These calculated values have been blurred a little, so none is exact

Crystal & Space group & System & Functional & Result \\
\hline
Si2N2O & Cmc21 & Ga migration by the interstitial mechanism, orthorhombic, charge +1 & approximate HSE & barrier to migration in the [0 0 1] direction 0.62 eV \\
zinc telluride (ZnTe) & - & Au diffusing interstitially, q = -1 & approximate HSE & 3D migration barrier 0.05 eV \\
ZnS & F-43m & Cd migration by the vacancy mechanism, zinc-blende, on Zn's site, paired with a vacancy of Zn, charge -2 & approximate r²SCAN & 3D migration barrier 1.3 eV \\
tetragonal strontium titanate & I4/mcm & Li diffusing interstitially, q = +1 & approximate r²SCAN & 3D migration barrier 0.94 eV \\